Compound	Functional	Remark	Formation energy [eV/atom]
a-Hf0.94B0.06O0.985N0.657	ML-r2SCAN+rVV10	a learned potential made the glass	-2.83
amorphous 32Sc2O3–24.2Y2O3–43.8HfO2 (mol%)	ML-r2SCAN+rVV10	a learned potential made the glass	-3.77
amorphous 50.9SiO2–21.2Al2O3–27.9HfO2 (mol%)	ML-r2SCAN+rVV10	a learned potential made the glass	-3.19
a-Ag53S47	ML-r2SCAN+rVV10	a learned potential made the glass	-0.03
amorphous Zn12S76Te12	ML-r2SCAN+rVV10	a learned potential made the glass	-0.06
Hf52B36Ni12 metallic glass	ML-DFT (r2SCAN)	a learned potential made the glass	-0.40
a-W54Ta23N14Co9	ML-DFT (r2SCAN)	a learned potential made the glass	0.08
amorphous Te67La13Ta12Bi8 oxide	ML-r2SCAN+rVV10	a learned potential made the glass	-1.72
amorphous Si92Al5Pd3 oxide	ML-r2SCAN+rVV10	a learned potential made the glass	-2.94
amorphous 50.4In2O3–28.6SnO2–15SiO2–6MgO (mol%)	ML-r2SCAN+rVV10	a learned potential made the glass	-1.94
amorphous 24.3Al2O3–39.5SiO2–28.9GeO2–7.2P2O5 (mol%)	ML-r2SCAN+rVV10	a learned potential made the glass	-2.67
Fe61B39 metallic glass	ML-DFT (r2SCAN)	a learned potential made the glass	-0.04
a-Si0.71B0.25Al0.04O1.396N0.306	ML-r2SCAN+rVV10	a learned potential made the glass	-2.47
amorphous 21.2Al2O3–30.3SiO2–25.5CaO–23MgO (mol%)	ML-r2SCAN+rVV10	a learned potential made the glass	-3.16
a-Hf0.96Al0.04O1.835N0.097	ML-r2SCAN+rVV10	a learned potential made the glass	-3.60
amorphous Sn52Ge28Zr20 oxide	ML-r2SCAN+rVV10	a learned potential made the glass	-2.08
a-Ag11Te50Se39	ML-r2SCAN+rVV10	a learned potential made the glass	0.09
a-Ge28Sn9Te63	ML-r2SCAN+rVV10	a learned potential made the glass	0.02
Al64Ta29P7 metallic glass	ML-DFT (r2SCAN)	a learned potential made the glass	-0.14
Ag73B18Co9 metallic glass	ML-DFT (r2SCAN)	a learned potential made the glass	0.24
amorphous 51.2Ta2O5–33.6TiO2–8.8P2O5–6.4TeO2 (mol%)	ML-r2SCAN+rVV10	a learned potential made the glass	-2.94
amorphous 67.5ZrO2–32.5Ta2O5 (mol%)	ML-r2SCAN+rVV10	a learned potential made the glass	-3.34
a-H40B21N29C10 (ρ = 2.007 g/cm³)	ML-r2SCAN+rVV10	a learned potential made the glass	-0.52
a-Ge46Sb18Se36	ML-r2SCAN+rVV10	a learned potential made the glass	-0.03
a-Sb29As27Se23Te21	ML-r2SCAN+rVV10	a learned potential made the glass	-0.01
amorphous Hf65Zn35 oxide	ML-r2SCAN+rVV10	a learned potential made the glass	-3.14
Fe46Co44Zr8Ta2 metallic glass	ML-DFT (r2SCAN)	a learned potential made the glass	0.03
a-Mg91N9 (ρ = 3.077 g/cm³)	ML-r2SCAN+rVV10	a learned potential made the glass	0.09
a-Sb56S44	ML-r2SCAN+rVV10	a learned potential made the glass	-0.09
amorphous 53.8In2O3–20WO3–13.8GeO2–12.3ZrO2 (mol%)	ML-r2SCAN+rVV10	a learned potential made the glass	-2.02
amorphous 80.2SiO2–13La2O3–6.8ZnO (mol%)	ML-r2SCAN+rVV10	a learned potential made the glass	-3.11
Ca78Zr16La6 metallic glass	ML-DFT (r2SCAN)	a learned potential made the glass	0.15